formula; symmetry; system; theory; E_form [eV]
Cu1 Pr2 Si1; P2_1/m, monoclinic; neutral Vac_Pr center, Pr-rich growth conditions; ML-r2SCAN; 2.80
ScNbTcIn; F-43m; neutral Sc vacancy, Sc-rich; ML-r2SCAN; 2.05
Ge1 Na1 Te3 Y1; P3m1, trigonal; neutral Vac_Te center, Te-rich growth conditions; ML-r2SCAN+rVV10; 2.82
Ca7 Ge2 N9 V1; P2_1/m, monoclinic; neutral Va_Ge center, Ge-rich growth conditions; ML-r2SCAN; 4.09
AsTe3; R-3; neutral Te vacancy, Te-rich; ML-r2SCAN+rVV10; 0.32
O4 Rh1 Sb1 Zn1; Imma, orthorhombic; neutral Vac_O center, O-rich growth conditions; ML-r2SCAN+U; 3.19
Cu3 N4 Sb1; I-42m, tetragonal; neutral Vac_N center, N-rich growth conditions; ML-r2SCAN; -0.32
BaLa3SnTi3O12; P1; neutral O vacancy, O-rich; ML-r2SCAN; 5.55
BaCuGe; P63/mmc; neutral Ge vacancy, Ge-rich; ML-r2SCAN; 1.48
Ca4 Mg2 O24 Sn9; P-1, triclinic; neutral Vac_O center, O-rich growth conditions; ML-r2SCAN; 4.01
Cu4 Ga2 Mg3; C2/m, monoclinic; neutral Vac_Mg center, Mg-rich growth conditions; ML-r2SCAN; 1.15
B2 Co3 Er1; P6/mmm, hexagonal; neutral Vac_Co center, Co-rich growth conditions; ML-r2SCAN; 2.22
Ba4 Ge2 O3 Te5; P1, triclinic; neutral Vac_Te center, Te-rich growth conditions; ML-r2SCAN+rVV10; 1.13
Mn1 Na2 O5 Sc2; C2/m, monoclinic; neutral Vac_O center, O-rich growth conditions; ML-r2SCAN+U; 6.72
Co2 O3 Rb2; R-3m, rhombohedral; neutral Vac_Co center, Co-rich growth conditions; ML-r2SCAN; 1.68
Ag4 Ca3 Dy3 Zn14; Pm-3n, cubic; neutral Vac_Ag center, Ag-rich growth conditions; ML-r2SCAN; 1.05